Machine-learning estimates, not calculations

## hexagonal Mg(0001)/cubic PdAs2(110) interface
ML-r²SCAN+rVV10 results
ideal work of separation (W_sep): 1.9 J m-2